Estimates, from a fitted model

ML-estimated band gap E_g [eV]
Cu7SiTe5I: 1.40
InOsO: 0.71
B6K6O20Y4Zr: 5.24
Ba0.2Sr0.8HgS2: 2.10
BiI0.75Br0.25: 0.19
Ga0.8Sb0.75Cd0.25Te0.2: 0.75
TeMo2S0.09Se2.91: 1.39
Rb2GeAl4O9: 6.01